{"compound": "WOCl3", "space_group": "Immm, orthorhombic", "method": "ML-r²SCAN+U+rVV10", "estimated derivative of the band gap with respect to ln V [eV]": 0.91}